formula	symmetry	method	reflectance below the gap
monoclinic Sr5Si8O21	C2/c	ML-HSE	0.0518
orthorhombic copper cadmium oxide (CuCdO2)	Cmme	ML-r²SCAN and HSE06	0.162
BaCa3La4Cu4Se12	P212121	ML-r²SCAN	0.220
orthorhombic rubidium lithium vanadium selenide (Rb2LiVSe4)	Fddd	ML-r²SCAN and r²SCAN+rVV10	0.124
monoclinic Mg21TeSe15S7	P21/m	ML-r²SCAN and r²SCAN+rVV10	0.167
monoclinic radium tin vanadium oxide (RaSnV2O8)	C2/m	ML-r²SCAN	0.087
monoclinic POCl2F	P21/c	ML-HSE	0.0428
cubic In2La4Ge2Te4O21	Fd-3m	ML-HSE	0.128
tetragonal yttrium sulfide (Y10S19)	P42/n	ML-HSE	0.220
hexagonal Ca2As6O11	P63/mmc	ML-r²SCAN	0.089
orthorhombic zinc metasilicate	Pnma	ML-r²SCAN	0.100
monoclinic In3Li6C3Cl2F3	Cm	ML-r²SCAN and r²SCAN+rVV10	0.146
orthorhombic bismuth orthophosphate	Pnma	ML-HSE	0.103
orthorhombic Tb3BS6	Cmc21	ML-HSE	0.173
tetragonal Ac2O2Se	I4/mmm	ML-HSE	0.144
orthorhombic bismuth orthotantalate	Pbcn	ML-r²SCAN	0.164